formula  space group  system  method  remark  formation energy with Fermi level at valence band top (charge -1) [eV]
ZnCa2N2  I4/mmm  C_N center, in the growth that favours it most  ML-r2SCAN with HSE06 band edges  further charges may be stable  3.68
MnSc4O8  C2/m  O_i center, in the growth that favours it most  ML-r2SCAN with HSE06 band edges  further charges may be stable  4.62